Task: estimate the ML-DFT (r2SCAN) result for Nb6Os3Rh13Ru2 (P2/c, no. 13).
Answer: shear modulus G 150 GPa

Task: estimate the ML-r²SCAN+rVV10 with HSE06 band edges result for the In2O3(11−20) (corundum type)–CuPd(110) interface.
Answer: n-type barrier height -0.2 eV

Task: estimate the ML-r²SCAN+rVV10 with HSE06 band edges result for fluorine replacing oxygen (F_O) in C14H13As5O5 (P-1, no. 2) (remark: further charges may be stable).
Answer: (0/−) defect level above the top of the valence band 2.6 eV

Q: What does ML-r²SCAN with HSE06's shift give for (ZnO)0.73(SiO2)0.19(WO3)0.08 glass (remark: a learned potential made the glass; this method failed a lab check)?
A: The estimated band gap energy by the Tauc method is 3.5 eV.

Task: estimate the ML-HSE06 with spin–orbit coupling result for In0.25Ga0.75As0.3125Sb0.6875/InAs on GaSb(001) (remark: this method failed a lab check).
Answer: valence band offset Ev(In0.25Ga0.75As0.3125Sb0.6875) − Ev(InAs) 0.5 eV

Task: estimate the ML-r²SCAN with HSE06 band edges result for an oxygen interstitial (O_i) in lanthanum orthoantimonate (P21/c, no. 14) (remark: further charges may be stable).
Answer: (+/0) defect level above the top of the valence band 1.2 eV

Q: What does ML-hybrid DFT (HSE06) give for Cu4NiSr4Te9 (Imm2, no. 44)?
A: The estimated band gap is 0.0 eV.

Q: What does ML-DFT (r2SCAN) give for P6Rh7Sr2 (P-3, no. 147)?
A: The E_f is -1.0 eV/atom.

Task: estimate the ML-TASK result for As2La4O17PbW4 (P-1, no. 2).
Answer: estimated band gap 2.1 eV

Q: What does ML-r²SCAN+rVV10 with HSE06 band edges give for CuZn(110) on Li-ended LiAlO2(101) (γ-LiAlO2 structure)?
A: The n-type barrier height is 2.9 eV.

Task: estimate the ML-r²SCAN with HSE06 band edges result for a vacant oxygen site (Va_O) in Ca2O4Zr (Pbam, no. 55) (remark: further charges may be stable).
Answer: (0/−) defect level above the top of the valence band 5.1 eV

Q: What does ML-r²SCAN+rVV10 give for (HfO2)0.708(Sc2O3)0.124(TiO2)0.169 glass (remark: a learned potential made the glass)?
A: The Young's modulus (Y) is 144 GPa.

Q: What does ML-DFT (r2SCAN) give for CCr2Ir (R3m, no. 160)?
A: The estimated band gap is 0.0 eV.

Task: estimate the ML-r²SCAN with HSE06's shift result for Ge8Sb15Te54Se23 glass (remark: a learned potential made the glass; this method failed a lab check).
Answer: estimated band gap energy by the Tauc method 0.7 eV

Q: What does ML-r²SCAN+rVV10 with HSE06 band edges give for a MoSi2(001) contact on cubic CdS(100), coincidence cell 2 (remark: this method failed a lab check)?
A: The n-type barrier height is 0.4 eV.

Q: What does ML-hybrid DFT (HSE06) give for a potassium-on-boron antisite defect (K_B) in B3BeKO6 (C2221, no. 20) (remark: further charges may be stable)?
A: The (0/−) defect level above the top of the valence band is 2.6 eV.